Properties predicted by machine learning for real and hypothetical materials (not simulated directly):

Compound	Functional	Remark	Work of separation W_sep [J/m²]
Zr-terminated orthorhombic perovskite-structured SrZrO3 (010)/Pb (001) interface	ML-r²SCAN+rVV10	this method failed a lab check	0.53
ruthenium diboride-structured RuB2 (110)/Pd (001) interface	ML-r²SCAN+rVV10	this method failed a lab check	4.21
rutile-structured ZnF2 (110)/K (110) interface	ML-r²SCAN+rVV10	this method failed a lab check	0.97
fluorite-structured PbF2 (111)/Ga (010) interface	ML-r²SCAN+rVV10	this method failed a lab check	0.53
In(101) on CaTiO3(100) (orthorhombic perovskite structure)	ML-r²SCAN+rVV10	this method failed a lab check	0.60
bismite-structured Bi2O3 (010)/In (101) interface	ML-r²SCAN+rVV10	this method failed a lab check	0.50
CuAl2-structured W2B (101)/Pt (001) interface	ML-r²SCAN+rVV10	this method failed a lab check	5.49
sinoite-structured Si2N2O (110)/Ag (111) interface	ML-r²SCAN+rVV10	this method failed a lab check	1.19